Within ML-r2SCAN+U, CaMn2V2O8 (Amm2, orthorhombic) is found to have an electron effective mass m* of 6 mₑ.

Within ML-r2SCAN+rVV10, the neutral Te vacancy (VTe) in Tl2ThTe3 (Pnma, orthorhombic) (Te-rich chemical potentials) is found to have a formation enthalpy of 2.9 eV.

Within ML-r²SCAN, a (110)-oriented surface of Th5ZrO12 (Pca2_1, orthorhombic) is found to have an E_surf of 1.2 J/m^2.

The (10-10) surface of In2Ge4O9 (P63/m) was studied in ML-r²SCAN, where its ionization potential equals 5.8 eV.

Within ML-r2SCAN+rVV10 with HSE06 band edges, a film of TiO2(100) (P4_2/mnm) on monoclinic Ba3As14(001) is found to have a VBO (TiO2 − Ba3As14) of -2.0 eV.

ordered CsBeAs0.5P0.5 (Cm, monoclinic) was studied in ML-r2SCAN+rVV10, where its ΔE_f equals -0.6 eV atom⁻¹.

Within ML-GGA-PBEsol, HfY3N4 (P-3m1, trigonal) is found to have an intrinsic resistivity at 300 K of 25 uOhm cm.

hexagonal Tm(10-11) on a rhombohedral Sb2Te3(0001) substrate was studied in ML-r2SCAN+rVV10 with HSE06 band edges (remark: this method failed a lab check; 4f levels left out), where its n-SBH equals -0.1 eV.

Within ML-r2SCAN+rVV10 with HSE06 band edges, the monolayer WSSe (S side down)/PdTe2 interface (remark: this method failed a lab check) is found to have an n-SBH of 0.8 eV.

Rh2Ir2Pt (I4/mmm, tetragonal) was studied in ML-GGA-PBEsol, where its intrinsic resistivity at 300 K equals 8 uOhm cm.

Within ML-r2SCAN with HSE06's shift, amorphous germanium-arsenic-tellurium-selenium (29 at.% Ge, 22 at.% As, 27 at.% Te and 22 at.% Se) (remark: a learned potential made the glass; this method failed a lab check) is found to have an estimated optical band gap (Tauc) of 0.8 eV.

Within ML-r²SCAN, amorphous Al17.9Si16.3La6.5O39.8N19.6 (remark: a learned potential made the glass) is found to have a formation energy per atom of -2.5 eV atom⁻¹.

AgAl5S8 (Pmma, orthorhombic) was studied in ML-r2SCAN and r2SCAN+rVV10, where its electronic dielectric constant equals 5.9.

Within ML-r2SCAN+rVV10, monoclinic Pt5Se4(001) grown on orthorhombic Ag2GeS3(100) (remark: this method failed a lab check) is found to have a work of separation of 0.5 J/m^2.

a RuAl(110) coating on KCl(110) was studied in ML-r2SCAN+rVV10 with HSE06 band edges, where its n-SBH equals 2.4 eV.

Within ML-r2SCAN+U, a (111)-oriented surface of RuVO4 (P2_1/c, monoclinic) (from the bulk band edges) is found to have an ionization potential of 6.1 eV.